Estimates, from a fitted model

# ML-estimated forbidden gap [eV]; ML-estimated bulk modulus [GPa]; ML-estimated thermal conductivity [W/(cm K)]; ML-estimated modulus of elasticity [GPa]
Cd3Cl2Te2 is 2.57, 30.1, 0.0064, 31.8
HoTlIn$_{2}$S$_{5}$ is 1.86, 47.7, 0.009, 60
TaCuSe$_{2.83}$O$_{0.17}$ is 0.76, 40.5, 0.013, 56
Ga$_{4}$GeS$_{7}$ is 3.22, 39.5, 0.018, 57
TlCu$_{0.05}$Ag$_{0.95}$Se$_{2}$ is 0.82, 44.3, 0.0074, 34.7
Ba$_{3}$O$_{2}$Se$_{9}$ is 2.00, 26.4, 0.0079, 34.6
CuNi(CAs)$_{4}$ is 1.72, 30.7, 0.072, 27.4
LiCd$_{2}$GaSe$_{4}$ is 2.43, 46.5, 0.028, 44.9
Cs$_{2}$BaBr$_{4}$ is 6.51, 16.3, 0.0057, 20.7
Si$_{0.2}$Ge$_{2.8}$N$_{4}$ is 3.40, 191, 0.22, 263
RbY2Ag3Te5 [Cmcm] is 1.31, 34.3, 0.0066, 44.6
Sr8.007Ge1.9409Sn0.1022Bi7.949Se24 is 0.71, 40.9, 0.0046, 51
AgSN$_{4}$ [P2$_{1}$/c, no. 14] is 3.41, 23.9, 0.013, 23.1
Fe$_{2}$SnCl$_{6}$ is 3.23, 24.1, 0.011, 28.8
Ba$_{1.97}$Cd$_{0.03}$InScSe$_{5}$ is 2.16, 43.4, 0.0078, 58
BaNdCuTe$_{3}$ is 1.31, 38.1, 0.010, 49.9
CaPd2O2 is 1.05, 135, 0.09, 117
Al$_{0.1}$B$_{0.9}$S is 3.07, 39.0, 0.37, 88
LiB3P2O10 is 8.39, 58, 0.036, 101
AsCuSe$_{10}$Ta$_{2}$ is 1.06, 27.6, 0.013, 38.4
Tl$_{0.0688}$Cu$_{1.6512}$Mg$_{1.16}$Sn$_{0.99}$Se$_{4}$ is 1.26, 51, 0.019, 52
Sm$_{4}$Ge$_{3}$S$_{6}$O$_{6}$ [R$\bar{3}$, no. 148] is 3.35, 76, 0.019, 93
Zn$_{0.14}$Cd$_{0.86}$Se is 1.80, 54, 0.033, 46.2
K$_{3}$Sm(SbO$_{4}$)$_{2}$ is 3.85, 64, 0.021, 86